Rough figures, taken from calculations and perturbed at random.

For reference, the approximate hybrid DFT (HSE06) binding energy (neutral pair from neutral constituents, energy released on pairing) for a pair made of a substitutional Al dopant and a substitutional P dopant in Ge (germanium) is 1.5 eV.
Question: For a pair made of N on the O site and W on the Hf site in HfZrO₄ (HZO) (Pc, monoclinic, ordered alloy) (remark: a level of N_O–W_Hf may be missing), what is the binding energy (neutral pair from neutral constituents, energy released on pairing) in approximate hybrid DFT (HSE06)? Answer: about 2.4 eV.
In the case of Si on Ga's site next to Te on As's site in zinc-blende GaAs (F-43m), the binding energy (neutral pair from neutral constituents, energy released on pairing) from approximate hybrid DFT (HSE06) is about 0.09 eV.
Approximate hybrid DFT (HSE06) binding energy (neutral pair from neutral constituents, energy released on pairing) for a pair made of Mg on the Hf site and N on the O site in monoclinic hafnia: about 2.51 eV.
Approximate hybrid DFT (HSE06) predicts the binding energy (neutral pair from neutral constituents, energy released on pairing) for a pair made of In on the Ga site and S on the O site in β-gallium(III) oxide (C2/m, monoclinic) to be -0.62 eV.
With exchange and correlation described by approximate hybrid DFT (HSE06), the binding energy (neutral pair from neutral constituents, energy released on pairing) for a pair made of Hf on the La site and Sr on the La site in hexagonal lanthana (remark: a level of Hf_La(0) may be missing) is about 4.55 eV.
The predicted binding energy (neutral pair from neutral constituents, energy released on pairing) for a pair made of F on the O site and an interstitial F atom in monoclinic zirconium dioxide (P2₁/c, monoclinic) (remark: F_O–F_i can rearrange into a lower defect; the host may rearrange around F_i(0); F_i can rearrange into a lower defect), using approximate hybrid DFT (HSE06), is about 4.5 eV.
The approximate hybrid DFT (HSE06) functional places the binding energy (neutral pair from neutral constituents, energy released on pairing) for a pair made of Ge on the Si site and Mg on the Si site in low quartz (silica) (remark: the host may rearrange around Mg_Si(0)) at 0.2 eV.
This section concerns a pair made of a substitutional Al dopant and a substitutional B dopant in cubic diamond (carbon), whose binding energy (neutral pair from neutral constituents, energy released on pairing) in approximate hybrid DFT (HSE06) is 2.47 eV.
As for Nb on Ti's site next to interstitial H in rutile TiO2 (P42/mnm) (remark: sensitive to the host's soft mode), the binding energy (neutral pair from neutral constituents, energy released on pairing) with approximate hybrid DFT (HSE06) comes out at -0.10 eV.
We consider a pair made of Cl on the O site and an O-site vacancy in ZnO (zinc oxide), for which the approximate hybrid DFT (HSE06) binding energy (neutral pair from neutral constituents, energy released on pairing) is about 0.06 eV.
Checked the approximate hybrid DFT (HSE06) binding energy (neutral pair from neutral constituents, energy released on pairing) for a pair made of a substitutional Al dopant and a substitutional N dopant in Ge (germanium) and got 1.74 eV.
For a system consisting of Ga on Cd's site next to a vacancy of Te in zinc-blende CdTe (F-43m), the approximate hybrid DFT (HSE06) binding energy (neutral pair from neutral constituents, energy released on pairing) is about 1.0 eV.
With the approximate hybrid DFT (HSE06) functional, the binding energy (neutral pair from neutral constituents, energy released on pairing) for a pair made of Al on the Si site and C on the Si site in alpha-quartz silica works out to 0.60 eV.
Estimated binding energy (neutral pair from neutral constituents, energy released on pairing) for a pair made of P on the C site and Sc on the Si site in 4H-silicon carbide (approximate hybrid DFT (HSE06)): 3.44 eV.
In the case of a pair made of Na on the Cu site and Na on the Cu site in cuprite (copper(I) oxide), the binding energy (neutral pair from neutral constituents, energy released on pairing) from approximate hybrid DFT (HSE06) is -0.01 eV.
Approximate hybrid DFT (HSE06) puts the binding energy (neutral pair from neutral constituents, energy released on pairing) for a pair made of Al on the Si site and F on the O site in sinoite (disilicon dinitride oxide) (remark: the host may rearrange around F_O(0)) at about 5.92 eV.
Using approximate hybrid DFT (HSE06), we find that the binding energy (neutral pair from neutral constituents, energy released on pairing) for C on Si's site next to interstitial F in α-quartz SiO2 (P3221) (remark: C_Si–F_i(0) can rearrange into a lower defect; C_Si–F_i can rearrange into a lower defect; F_i can rearrange into a lower defect) is about 1.06 eV.
